Rough figures, taken from calculations and perturbed at random.

Our approximate HSE06 estimate of the valence band offset (GaP relative to Si) for the interface between the GaP film and the Si(001) substrate is about -0.6 eV.
For a system consisting of a vanadium interstitial defect in elemental silicon, the approximate HSE06 E(+/2+) - E_VBM is about 0.5 eV.
The short answer is that the approximate r2SCAN barrier to migration in the [1 0 0] direction for vacancy-assisted diffusion of substitutional lanthanum on titanium sites in anatase titanium(IV) oxide (-5 charge state) is about 2.24 eV.
Approximate r2SCAN+rVV10 with HSE06 band edges | CuPd(110) on TiO2(101) (rutile structure) | Schottky barrier height for electrons | 1.10 eV
Estimated ΔΦ_Bn for Ga for Ge in the film (site 15, with 6 Ti, 1 Ge and 1 Si as neighbours) at a contact of amorphous Ti0.50(Si,Ge)0.50 on Si0.5Ge0.5, wide sample 3 (approximate HSE06 with spin–orbit coupling): 0.1 eV.
The approximate r2SCAN+rVV10 with HSE06 band edges data give the Schottky barrier height for holes for monolayer α-In2Se3 (octahedral In down) on Cd(10-10) (remark: this method failed a lab check: a barrier's change between two contacts, against spectra) as about 1.9 eV.
Approximate HSE06 | an interfacial Zn_Ge or Zn_Si defect in the Si0.5Ge0.5/Si(001) heterostructure (1.69×10¹⁴ atoms/cm²) (remark: the alloy is an ordered stand-in) | energy of segregation from the silicon interior to the interface | -0.45 eV
